Output of a DFT surrogate for possibly hypothetical materials (not calculations).

1. LaInO3(010) with a Rh(111) overlayer: ML-r2SCAN+rVV10 with HSE06 band edges n-type barrier height 2.19 eV
2. La(001) on ZrO2(110) (polar orthorhombic hafnia structure): ML-r2SCAN+rVV10 with HSE06 band edges n-type barrier height 1.00 eV
3. SrF2(111) with a Cd(0001) overlayer: ML-r2SCAN+rVV10 with HSE06 band edges n-type barrier height 3.25 eV
4. K(110) on InTaO4(010) (wolframite structure): ML-r2SCAN+rVV10 with HSE06 band edges n-type barrier height 1.24 eV